At the ML-r²SCAN level, trigonal FrK2As (P-3m1) shows a static ε_r of 14.6. According to ML-r²SCANh, triclinic Ga3B2As3P2O20 (P-1) has a static ε_r of 7.0. At the ML-r²SCANh level, orthorhombic LaSbO4 (Cmmm) shows a static ε_r of 16.1. At the ML-HSE06 level, KBa2GaO4 (Pnma) shows a static ε_r of 17.9. At the ML-r²SCAN and r²SCAN+rVV10 level, orthorhombic SrCaMgBi2 (Cmc21) shows a static ε_r of 18.2. At the ML-r²SCAN level, monoclinic PbMg39O40 (C2/m) shows a static ε_r of 12.5. According to ML-r²SCAN and r²SCAN+rVV10, cubic Hg3Se2Br2 (I213) has a static ε_r of 16.0. According to ML-r²SCAN, InAlF6 (R-3) has a static ε_r of 5.29. According to ML-HSE06, monoclinic Hg2ReO5 (C2) has a static ε_r of 9.0. According to ML-r²SCAN, tetragonal KClF4 (I4/mcm) has a static ε_r of 5.36. At the ML-r²SCAN level, trigonal La4Bi2O9 (P3221) shows a static ε_r of 18.5. At the ML-r²SCAN level, Al35O3N33 (P3m1) shows a static ε_r of 8.2.